Estimates from a network trained on simulations for known or invented materials (not first-principles results):

According to ML-DFT (r2SCAN), CoBiF₆ (space group P-1, no. 2) has an effective mass of a hole (m*h) of 1.9 m_0.

At the ML-DFT (r2SCAN) level, RbHfS2 (space group P63/mmc) shows an estimated VBM–CBM gap of 0.0 eV.